Crystal & Symmetry & System & Functional & Result \\
\hline
O6Sb2Y5 & P2_1, monoclinic & (010) surface plane & ML-RPBE & H adsorption energy (RPBE) -0.32 eV \\
B4Ir4Zr & P4_2/nmc, tetragonal & (001) surface plane & ML-RPBE & S adsorption energy (RPBE) -1.52 eV \\
Mn5Ge3 & C2/c & (010) surface & an ML model of the study of adsorption in HSE06+D4 (starting from r²SCAN's structures) & ΔE_ads(CO) at the HSE06-D4 level -1.55 eV \\
Au2Hg2In4Rh3 & Cmmm, orthorhombic & (101) surface plane & ML-RPBE & O adsorption energy (RPBE) 1.14 eV \\